ML estimates for known or invented materials (not calculations)

Within ML-r²SCAN+rVV10, cubic ZrNa8Sb4 (Fd-3m) (remark: without LO-TO splitting) is found to have a highest zone-center phonon of 231 cm-1.
Ba4Sr2Zr3PtPb2O18 (P-1) was studied in ML-r2SCAN meta-GGA (remark: without LO-TO splitting), where its highest zone-center phonon equals 758 cm-1.
Within ML-HSE06 hybrid DFT, tetragonal Ag2SrO4 (I4_1/a) (remark: without LO-TO splitting) is found to have a highest zone-center phonon of 622 cm-1.
Within ML-GGA-PBEsol, triclinic W4Na2O13 (P-1) (remark: without LO-TO splitting) is found to have a highest zone-center phonon of 1013 cm-1.